Estimates from a network trained on simulations for known or invented materials

## triclinic Ga2 Li6 O7 (P$\bar{1}$, No. 2)
ML-r²SCAN results
hydrostatic bulk modulus: 75 GPa

## orthorhombic Ca2 Cd8 Na1 Pt8 Ta6 (Pmc2$_1$, No. 26)
ML-r²SCAN results
reflectance (450 nm): 49.9 %

## tetragonal Bi1 Pd5 Sn1 (P4/mmm, No. 123)
ML-r²SCAN results
elastic constant (C33): 171 GPa

## BaLi3Al3Co2S9 (Cmcm)
ML-r2SCAN+rVV10 results
vibrational free energy (1000 K): -305 meV/atom

## monoclinic Hg1 O6 Sr2 W1 (C2/m, No. 12)
ML-r2SCAN + SOC results
r2SCAN gap with the coupling: 2.52 eV

## triclinic Au1 F5 Zn1 (P$\bar{1}$, No. 2), for T = 300 K
ML-r²SCAN results
frequency below which heat is carried (90%): 187 cm-1

## monoclinic Co1 Ta2 Te8 Zr1 (P2/m, No. 10)
ML-r2SCAN+rVV10 results
permittivity at 633 nm (ε2): 11.0

## Ba2Li2GeTeSe4 (I-42m)
ML-r2SCAN+rVV10 results
hole mass (in the ab plane): 0.68 m_e

## triclinic O14 P4 Rh2 Sr1 (P$\bar{1}$, No. 2)
ML-r²SCAN results
Debye temperature: 502 K

## orthorhombic Cs13 F37 Hg3 Na6 Tl2 (Ibam, No. 72)
ML-r2SCAN shifted to the HSE06 gap results
direct absorption at 589 nm: 0.3 per μm

## orthorhombic Ba1 Ir2 S2 (Pnma, No. 62)
ML-r2SCAN + SOC results
conduction spin splitting: 0.0 meV

## P2Ga3 (R-3c)
ML-r2SCAN+rVV10 results
cohesive energy: 3.51 eV/atom

## rhombohedral In3 Rh1 S6 (R$\bar{3}$, No. 148)
ML-r²SCAN results
electron mass (in the ab plane): 0.65 m_e

## tetragonal P4 Pd15 V1 (P$\bar{4}$m2, No. 115)
ML-r²SCAN results
net magnetic moment: 0.001 μB/atom

## Cs2KAs (P63/mmc)
ML-r2SCAN+rVV10 shifted to the HSE06 gap results
refractive index at 589 nm: 2.51

## tetragonal La10 O3 Sn4 (I4/mmm, No. 139)
ML-r²SCAN results
interband ε2 (3 eV): 9.4